Estimated by a model fitted to DFT

Formula & Case & Functional & Binding energy associated with Te_C(0) + Cu_i(0) → Te_C–Cu_i(0) [eV] \\
\hline
4H-SiC & nearest-neighbour pair of Te substituting for C and the Cu_i defect & surrogate HSE06 & 0.84 \\